Ba4SbSi (space group C2/c, #15) by ML-r2SCAN+rVV10 → heat of formation -0.70 eV/atom
NbAsO5 (niobium oxide arsenate) (space group P-1, #2) by ML-r2SCAN → heat of formation -2.04 eV/atom
MgMnSe2 (space group P-4m2, #115) by ML-r2SCAN+rVV10 and HSE06 → ε_inf 4.73
Al0.125Ga0.875As0.8125P0.1875/InGaAs (In content 25%) grown on GaP(001) by ML-HSE06+SOC (remark: this method failed a lab check) → valence-band offset (Al0.125Ga0.875As0.8125P0.1875 minus In0.25Ga0.75As) -0.30 eV
Zr2B(110) surface (space group I4/mcm, #140) by ML-r2SCAN → vacuum work function 3.02 eV
Sc12GePtSe8S2 (space group C2/m) by ML-r2SCAN → bulk modulus B_0 85 GPa
SrTiB4 (space group Cmmm) by ML-r2SCAN → estimated E_g 0.00 eV
TlY on an a-Al2O3 substrate by ML-r2SCAN (remark: a learned potential made the glass) → unrelaxed work of separation 2.26 J/m2
PbZrO3/La0.5Bi0.5GaO3 on KNbO3(001) by an ML model of a dielectric-dependent hybrid+SOC (remark: this method failed a lab check) → conduction-band offset (La0.5Bi0.5GaO3 minus PbZrO3) 0.73 eV
Sr2BePbF8 (space group P1, #1) by ML-HSE06 → ε_inf 2.38
amorphous Sb19Ag12S69 by ML-r2SCAN+rVV10 (remark: a learned potential made the glass) → elastic modulus 22.3 GPa
a-Sb8Si6Te66S20 by ML-HSE06 (remark: a learned potential made the glass) → estimated energy gap excluding band tails 1.38 eV
Sb(0001) bonded to YPO4(100) by ML-r2SCAN+rVV10 with HSE06 band edges → n-type Schottky barrier height 3.70 eV
NiAu2Br8 (space group P21/c, #14) by ML-r2SCAN+U and HSE06 → ε_inf 4.78
amorphous Ga33As55Te12 by ML-r2SCAN+D3 (remark: a learned potential made the glass) → estimated energy gap excluding band tails 1.50 eV
amorphous 27.6Y2O3-50.7SrO-21.6Al2O3 (mol%) by ML-r2SCAN (remark: a learned potential made the glass) → ΔE_form -3.32 eV/atom